Machine-learning estimates, not calculations

Crystal & Theory & Remark & Work of separation (WoS) [J m-2] \\
\hline
Ti$_2$N(111) with a Sc(0001) overlayer & ML-predicted r2SCAN+rVV10 & this method has passed no lab check, and failed one on pairs that react & 3.01 \\